# Surrogate-model predictions for materials that may not exist (not calculations)

[ML-DFT-r2SCAN] Ba2SbNi (Pmc21): bulk modulus = 31 GPa
[ML-r2SCAN+U] tetragonal Sr3PdH4O (P4/mmm, #123): bulk modulus = 53 GPa
[ML-DFT-r2SCAN] rhombohedral Bi3Sb3Pd4Ru6 (R3, #146): bulk modulus = 135 GPa
[ML-DFT-r2SCAN] cubic ScVRh2 (Fm-3m, #225): bulk modulus = 168 GPa
[ML-DFT-r2SCAN] tetragonal TaCuAg2 (P4/nmm, #129): bulk modulus = 136 GPa
[ML-DFT-r2SCAN] trigonal Ac3Cd3Ag7Sn2 (P-3, #147): bulk modulus = 64 GPa
[ML-DFT-r2SCAN] hexagonal Na3Li2Ge3 (P63/mcm, #193): bulk modulus = 29 GPa
[ML-DFT-r2SCAN] V3Fe4Sb8 (Pm): bulk modulus = 66 GPa